Estimates, from a fitted model

Columns: ML-estimated fundamental band gap [eV]; ML-estimated Debye characteristic temperature [K]; ML-estimated heat of formation [eV per atom]; ML-estimated elastic modulus E [gigapascals]; ML-estimated Hill shear modulus [GPa]
Rb3Eu4P2I3Br2 1.81, 149, -1.74, 29, 11.4
Ca₀.₉₈Pb₀.₀₂SiO₃ 6.72, 576, -3.36, 130, 52
Ba₃Cd₃Mn₆Sb₈ 0.34, 205, -0.51, 56, 22.8
Ba₂.₇Cs₀.₃Sb₂S₇ 2.21, 199, -1.34, 37, 14.8
Se₀.₈Te₀.₂ 1.44, 157, -0.01, 33, 12.2
GdKSe₂ 3.10, 226, -1.98, 56, 23.0
BrCl₁₀Ga₃ 4.48, 146, -1.23, 13, 4.79
Na₂Cd₀.₉₂Sr₀.₀₈SnTe₄ 1.14, 144, -0.65, 23, 9.1
RuS₁.₉₈O₀.₀₂ 1.38, 547, -0.70, 320, 132
Ge₀.₂B₀.₈ 2.00, 893, -0.03, 310, 136
Cu₂DyO₅ 1.21, 433, -1.76, 170, 64
CdCsS₃Y 3.25, 209, -1.69, 45, 17.5
WP2PbO8 2.16, 338, -2.21, 90, 35.9
Mn3(HgSe)2 1.34, 170, -0.40, 49, 18.6
HNdO₁₂Sb₄ 3.57, 426, -1.93, 150, 60
TmAlO3 7.90, 602, -3.77, 310, 124